Rough figures, taken from calculations and perturbed at random

Q: What does approximate r2SCAN give for the +2 state of Si atom at an interstitial site in GeO2 (rutile) (remark: At the lowest form or the saddle a carrier is only weakly bound, and spreads over much of the supercell)?
A: The energy barrier for diffusion (excluding formation) (along [0 0 1]) is 2.16 eV.

Task: estimate the approximate HSE06 result for the Te-on-As substitution and O occupying one As site side by side in zinc-blende AlAs (remark: the host may rearrange around O_As–Te_As(0)).
Answer: binding energy for E_F pinned at the conduction band's bottom 1.08 eV

Q: What does approximate HSE06 give for Si at a site normally held by Ga immediately neighbouring a vacant In site in InGaZnO4 in P2/m (an ordered alloy) (remark: Si_Ga–v_In can rearrange into a lower defect)?
A: The complex binding energy with E_F at mid-gap is 1.18 eV.

Q: What does approximate HSE06 give for the first-neighbour pair formed by the N_O substitutional defect and Y at a site normally held by La in hexagonal La2O3 (remark: the host may rearrange around N_O–Y_La(+4); N_O(+4) may not be converged)?
A: The stabilization energy of the pair in N_O(+4) + Y_La(0) → N_O–Y_La(+4) is 0.78 eV.

Task: estimate the approximate HSE06 result for C on P's site next to Zn on In's site in cubic InP in F-43m.
Answer: reaction energy gain for C_P(-1) + Zn_In(-1) + h⁺ → C_P–Zn_In(-1) -0.17 eV

Task: estimate the approximate r²SCAN result for migration of the vanadium interstitial in Si3N4 in P63/m (β-phase, charge state +2, unpaired electrons: 3).
Answer: migration barrier (along [0 0 1]) 1.14 eV

Q: What does approximate HSE06 give for the N_C-N_i complex in 4H-SiC (remark: N_i can rearrange into a lower defect)?
A: The binding energy (positive if they attract) (N_C(+1) + N_i(-1) → N_C–N_i(0)) is 1.38 eV.

Task: estimate the approximate HSE06 result for interstitially diffusing S in charge state -2 in wurtzite AlN (remark: r2SCAN's barrier changed by +0.35 eV from the smaller supercell to the larger, so it may not be converged in the cell's size).
Answer: migration enthalpy (within the (0 0 1) plane) 1.44 eV

Q: What does approximate HSE06 give for a nearest-neighbor pair of a C_O substitution and carbon replacing an oxygen atom in monoclinic ZrO2 (remark: C_O–C_O(+8) has rearranged away from the named sites; C_O–C_O(+8) may not be converged; C_O–C_O(+6) may not be converged; a level of C_O–C_O may be missing)?
A: The energy of the +8/+6 transition below the conduction band bottom is 4.34 eV.

Q: What does approximate HSE06 give for a single C atom replacing Si directly beside a single Ga atom replacing Si in α-quartz SiO2?
A: The ε(0/-1) referenced to the valence band edge is 1.96 eV.

Q: What does approximate HSE06 give for a vacancy on the As sublattice and a single Sn atom replacing Ga side by side in cubic GaAs (remark: Sn_Ga–v_As can rearrange into a lower defect; v_As can rearrange into a lower defect)?
A: The association energy for Sn_Ga(+1) + v_As(-1) → Sn_Ga–v_As(0) is 1.06 eV.

Task: estimate the approximate HSE06 result for the Sn interstitial in the +2 charge state in GaP in F-43m (zinc-blende).
Answer: migration barrier (in all three dimensions) 1.61 eV

Q: What does approximate HSE06 give for C on B's site next to N on B's site in bulk hexagonal BN?
A: The binding energy (positive if they attract) (Fermi level at mid-gap) is -0.06 eV.

Q: What does approximate r2SCAN give for migration of interstitial K in MoS2 in P63/mmc (bulk 2H, charge +1) (remark: r2SCAN's barrier changed by -0.35 eV from the smaller supercell to the larger, so it may not be converged in the cell's size)?
A: The migration barrier (within the (0 0 1) plane) is 1.43 eV.

Task: estimate the approximate r2SCAN result for the +3 state of interstitial Cr in SnO2 in P42/mnm (rutile, unpaired electrons: 3) (remark: By the program's test, r2SCAN's top is a crossing of two electronic states, and not a smooth saddle).
Answer: migration energy (along [0 0 1]) 2.09 eV

Task: estimate the approximate r2SCAN result for interstitial Fe atoms, q = 0 in bulk 2H-WS2 (unpaired electrons: 2).
Answer: long-range migration barrier (within the (0 0 1) plane) 0.76 eV